These calculated values have been blurred a little, so none is exact

crystal	space group	case	theory	remark	result
monoclinic ZrO2	-	Al_Zr-C_O pair	approximate HSE06	-	binding energy (positive if they attract) (Al_Zr(-1) + C_O(+3) → Al_Zr–C_O(+2)) 2.48 eV
zinc-blende InP	-	single Be atom replacing In paired with substitutional Si on the In site at nearest-neighbour distance	approximate HSE06	-	binding energy for all-neutral constituents 0.93 eV
bulk hexagonal BN	-	single O atom replacing N next to C at a site normally held by B	approximate HSE06	-	charge-neutral pair binding energy 1.89 eV
Hf0.5Zr0.5O2 in hafnia's polar orthorhombic form, with Hf and Zr in alternate (001) planes	-	Al on Hf's site next to W on Hf's site	approximate HSE06	-	fixed-charge binding energy for Al_Hf(-1) + W_Hf(+1) → Al_Hf–W_Hf(0) 0.51 eV
diamond cubic Si	Fd-3m	Bi atom occupying a Si site next to Bi substituting for Si	approximate HSE06	-	binding energy of the pair in charge state 0 0.5 eV
diamond	-	nearest-neighbour pair of Sn on the C sublattice and substitutional S on the C site	approximate HSE06	S_C–Sn_C(-2) has rearranged away from the named sites; the host may rearrange around S_C–Sn_C(-2); S_C–Sn_C(-2) may not be converged	complex binding energy, S_C(-1) + Sn_C(0) + e⁻ → S_C–Sn_C(-2) 2.12 eV
SiGe, ordered as zinc blende (the real alloy is random)	-	complex of Sn on the Ge site and a V_Si vacancy	approximate HSE06	Sn_Ge(0) can rearrange into a lower defect	binding energy (positive if they attract) (Sn_Ge(0) + v_Si(+1) → Sn_Ge–v_Si(+1)) 1.3 eV
sapphire (Al2O3)	-	magnesium in place of one aluminum atom next to a vacant aluminum site	approximate HSE06	Mg_Al–v_Al can rearrange into a lower defect; v_Al can rearrange into a lower defect	binding energy (positive if they attract) (Mg_Al(-1) + v_Al(0) → Mg_Al–v_Al(-1)) 0.36 eV
wurtzite ZnO	P63mc	Si on Zn's site next to interstitial H	approximate HSE06	-	binding energy with the Fermi level at the valence band's top -0.78 eV
alpha-quartz SiO2	P3221	C on O's site next to Mg on Si's site	approximate HSE06	the host may rearrange around Mg_Si(0)	binding energy with pair and constituents neutral 4.84 eV
zinc-blende GaAs	-	vacancy left by a missing Ga atom immediately neighbouring Si substituting for As	approximate HSE06	Si_As–v_Ga can rearrange into a lower defect; v_Ga can rearrange into a lower defect	binding energy of the pair in charge state -2 0.45 eV
monoclinic HfO2	-	single Lu atom replacing Hf with the La_Hf substitutional defect as its nearest neighbour	approximate HSE06	the host may rearrange around La_Hf–Lu_Hf(+1); the host may rearrange around La_Hf(+1)	energy gain upon La_Hf(+1) + Lu_Hf(0) → La_Hf–Lu_Hf(+1) 1.61 eV
MgO	Fm-3m	B_Mg-Ga_Mg pair	approximate HSE06	B_Mg–Ga_Mg(-3) has rearranged away from the named sites; the host may rearrange around B_Mg–Ga_Mg(-3); some electrons of B_Mg–Ga_Mg(-3) may be the host's own; some electrons of B_Mg(-2) may be the host's own	fixed-charge binding energy for B_Mg(-2) + Ga_Mg(-1) → B_Mg–Ga_Mg(-3) 1.74 eV
cubic CaF2	-	vacant Ca site beside O on the F site	approximate HSE06	the host may rearrange around O_F–v_Ca(-1); O_F–v_Ca can rearrange into a lower defect; the host may rearrange around v_Ca(0)	neutral complex dissociation energy 1.02 eV
monoclinic Ga2O3	-	S_O substitution beside iron replacing a gallium atom	approximate HSE06	-	pair binding energy (Fe_Ga(0) + S_O(0) → Fe_Ga–S_O(0)) -0.16 eV
zircon-type ZrSiO4	-	yttrium at a zirconium site next to a vacant oxygen site	approximate HSE06	-	binding energy (positive if they attract) (Y_Zr(-1) + v_O(+2) → Y_Zr–v_O(+1)) 0.65 eV
bixbyite In2O3	-	nearest-neighbor pair of Zr at an In site and Al substituting for In	approximate HSE06	-	reaction energy gain for Al_In(0) + Zr_In(+1) → Al_In–Zr_In(+1) -0.09 eV
wurtzite AlN	-	complex of oxygen replacing a nitrogen atom and titanium in place of one aluminum atom	approximate HSE06	-	charge-neutral pair binding energy 1.45 eV
hexagonal La2O3	-	Hf_La-Sr_La pair	approximate HSE06	a level of Hf_La(0) may be missing	binding energy (positive if they attract) (Hf_La(0) + Sr_La(-1) → Hf_La–Sr_La(-1)) 0.67 eV
wurtzite GaN	P63mc	B on Ga's site next to Li on Ga's site	approximate HSE06	-	Fermi-level-dependent binding energy at the conduction band's bottom 0.17 eV
4H-SiC	-	S on the C sublattice immediately neighbouring Mg occupying one Si site	approximate HSE06	-	equilibrium binding energy at the conduction band's bottom 1.81 eV
rutile TiO2	P42/mnm	extra, interstitial H atom beside Nb substituting for Ti	approximate HSE06	sensitive to the host's soft mode	equilibrium binding energy at mid-gap -0.19 eV
rhombohedral perovskite LaAlO3	-	Ca_La substitutional defect in the first coordination shell of the Sr-on-La substitution	approximate HSE06	-	binding energy (attraction positive) for Ca_La(-1) + Sr_La(-1) → Ca_La–Sr_La(-2) -0.54 eV
2H-MoS2	-	H interstitial next to the S vacancy	approximate HSE06	-	binding energy when E_F lies at the conduction band's bottom 1.87 eV